Estimates, from a fitted model

ML-estimated low-frequency dielectric constant
RbLuMo2H2O9: 8.1
PbTi0.43Sn0.57O3: 763
SrBrCl: 8.2
ZnAgAsO4: 7.5
Co2SnS4: 18.0
BaSiS3: 10.3
distrontium cerium oxide (Pbam): 17.9
GdZrTaO6: 28.6
MgCuSe2S6 (P21/c): 8.4
MgHf0.1Zr0.9Nb2O8: 23.9
Zr3RuO8: 24.7
CdGeSb3As3P2: 27.4
K5NbO5 (C2/c): 9.8
Ca2HoVO6: 14.9
AsF21Hf3K6: 8.3
Ba6Ti2AgP7: 18.1
Pb0.79Sn0.21Te: 431
NaSmTe2: 14.8
Sr0.1Ba0.9FeO2.5: 20.0
Yb2Te3: 17.6
CuIF0.9Cl0.1: 8.1
Cr2W4O11: 17.1
K2SiGe3O9: 8.1
Li2S2O7: 5.9